Learned estimates of DFT results for possibly hypothetical materials (not calculations):

NbIr3 on a 4H-SiC(0001) substrate by ML-DFT (r2SCAN) -> interface energy 1.28 J/m²
calcium molybdenum sulfide Ca3MoS5 in P6_3/mcm, (0001) facet by ML-DFT (r2SCAN) -> surface energy 0.61 J/m²
melt-quenched amorphous Si–Zr–Ca–O–N (28.9 at.% Si, 9.4 at.% Zr, 2.4 at.% Ca, 19.5 at.% O and 39.7 at.% N) by ML-DFT (r2SCAN) (remark: a learned potential made the glass) -> static dielectric constant 11.9
BaAlScO3F2 in P-62c, O on the F site by ML-r²SCAN with HSE06 band edges (remark: further charges may be stable) -> transition level above valence band (0/-1) 1.87 eV